ML estimates.

[ML-HSE06] hexagonal SiMoS4 (P-6m2), H at the S position (H_S) (remark: further charges may be stable): transition level above valence band (+1/0) = 0.45 eV
[ML-HSE06] tetragonal Sc3In11SiPoS18 (I-42d), Po on the In site (Po_In) (remark: further charges may be stable): transition level above valence band (+1/0) = 0.61 eV
[ML-HSE06] triclinic Ag2ZnSnSeS3 (P1), Sn vacancy (V_Sn) (remark: further charges may be stable): transition level above valence band (+1/0) = 0.78 eV
[ML-DD-RSH-CAM] hexagonal BaZn(CO3)F2 (P63/m), F vacancy (V_F) (remark: further charges may be stable): transition level above valence band (+1/0) = 7.31 eV